These calculated values have been blurred a little, so none is exact.

With approximate HSE06, the pairing energy for neutral pair from neutral constituents (> 0 is attractive) for a pair made of an interstitial Li atom and substitutional Si in diamond-cubic Ge is about -0.10 eV.
At the approximate HSE06 level, the pairing energy for Fermi level in the middle of the gap (> 0 is attractive) for a pair made of B on the C site and Al on the Si site in 4H-SiC (P6_3mc) is about -0.72 eV.
We consider As migration by the vacancy mechanism in C (Fd-3m, diamond-cubic, on C's site, paired with a vacancy of C, charge -1) (remark: r2SCAN's barrier changed by -0.77 eV from the smaller supercell to the larger, so it may not be converged in the cell's size), for which the approximate r2SCAN highest saddle-point energy for solute jumps is 9.0 eV.
In this work, the n-SBH change for Si-site Ga at the junction of amorphous Ti0.50(Si,Ge)0.50 with Si0.5Ge0.5 (wide sample no. 6, plane 2, site no. 3, local environment: 2 Ge, 2 Si) at the approximate r2SCAN (VASP, relaxed) level is about 0.14 eV.
Modelling As in place of P at the interface of In0.5Al0.5P on In0.5Ga0.5P(001) (1.55×10¹⁴ per cm²) with approximate HSE06, one finds that the change in band lineup (In0.5Al0.5P minus In0.5Ga0.5P) is about -0.01 eV.
Next is Si on As's site next to Te on As's site in zinc-blende GaAs (F-43m), where approximate r2SCAN puts the minimum computed energy of the pair at 5.67 Å relative to the pair at its shortest separation (total charge 0) at 0.06 eV.
Evaluating the pairing energy for La_{Hf}⁻ + H_{i}⁺ -> (La_{Hf}–H_{i})⁰ (> 0 is attractive) for a pair made of an interstitial H atom and La on the Hf site in zircon-type HfSiO4 with approximate HSE06 gives about 0.7 eV.
The value we adopt for the approximate HSE06 pairing energy for neutral pair from neutral constituents (> 0 is attractive) of a pair made of W on the Hf site and La on the Hf site in monoclinic HfZrO4 (Pc, ordered alloy) is 2.9 eV.
Estimated change in ΔE_v and ΔE_c (Si0.5Ge0.5 − Si) for the Si0.5Ge0.5/Si(001) heterojunction with N on an interfacial Ge or Si site (impurity sheet density 1.69×10¹⁴ cm⁻²) (remark: another sort of site lies lower; the alloy is an ordered stand-in) (approximate r2SCAN): 0.03 eV.
Here the pairing energy for neutral pair from neutral constituents (> 0 is attractive) for a pair made of P on the Si site and B on the Si site in 3C-SiC (F-43m) is given by approximate HSE06 as 2.37 eV.
The short answer is that the approximate HSE06 pairing energy for O_{Se}⁰ + V_{W}⁰ -> (O_{Se}–V_{W})⁰ (> 0 is attractive) for a pair made of a W vacancy and O on the Se site in 2H-WSe2 is about 0.63 eV.
In the approximate r2SCAN description of Zn hopping between interstitial positions in monoclinic ZrO2 (P2_1/c, monoclinic, q=+2), the activation barrier for 3D migration (upper bound) is 2.42 eV.
Based on approximate HSE06, the interfacial segregation energy relative to bulk GaN for the Al0.25Ga0.75N/GaN(0001) heterostructure with an interfacial N atom replaced by Te (impurity sheet density 2.85×10¹⁴ cm⁻²) is estimated at about 0.0 eV.
For Al migration by the vacancy mechanism in HfO2 (Pca21, polar orthorhombic, on Hf's site, paired with a vacancy of Hf, charge -5) (remark: The guest and the vacancy have formal charges of one sign, so they may repel, and be kept together only by the definition), we find the approximate HSE06 highest saddle-point energy for solute jumps to be 1.10 eV.
